Rough figures, taken from calculations and perturbed at random.

The predicted conduction offset (film less substrate) for KAuO₂(010) deposited on CaNb₂O₄(100), using approximate r²SCAN+rVV10 with HSE06 band edges, is about -0.57 eV.
Approximate r²SCAN+rVV10 with HSE06 band edges | BaNiO₃(11-20) deposited on HgCdTe₂(100) [zincblende (110)] | conduction offset (film less substrate) | 0.92 eV
The value we adopt for the approximate r²SCAN+rVV10 with HSE06 band edges conduction offset (film less substrate) of tetragonal BaTiO₃(110) deposited on CaF₂(110) is about -3.10 eV.
The approximate r²SCAN+rVV10 with HSE06 band edges value of the conduction offset (film less substrate) for Pnma CaZrO3(010) on P4/nmm BiOI(001) is 4.4 eV.
Note that the approximate r²SCAN+rVV10 with HSE06 band edges conduction offset (film less substrate) for SiGe(110) deposited on ZnAl₂O₄(110) is -1.2 eV.
Within approximate r²SCAN+rVV10 with HSE06 band edges, the conduction offset (film less substrate) for CaZrO₃(010) deposited on cubic PbTiO₃(100) comes to 2.23 eV.
With the approximate r²SCAN+rVV10 with HSE06 band edges functional, the conduction offset (film less substrate) for cubic HfO₂(111) deposited on cubic GeTe(100) works out to 0.9 eV.
Density functional theory with approximate r²SCAN+rVV10 with HSE06 band edges puts the conduction offset (film less substrate) for SrN₆(001) deposited on SnSe(010) (Cmcm) at 1.1 eV.
